Surrogate-model predictions for materials that may not exist (not simulated directly)

We ran ML-r²SCAN+rVV10 on the (112̄0) facet of CdGaPS (P3m1) and found that its surface energy per unit area is 0.68 J m-2.
When the (010) facet of Hf₂SnO₆ (Pca2₁) is calculated with ML-DFT (r2SCAN), the surface energy per unit area is 1.50 J m-2.
When the (011̄2) facet of Na₂RuSbO₆ (R3̄) is calculated with ML-r²SCAN+U, the surface energy per unit area is 0.98 J m-2.
When the (011̄1) facet of Bi₄GeTe₇ (P3̄m1) is calculated with ML-r²SCAN+rVV10, the surface energy per unit area is 0.41 J m-2.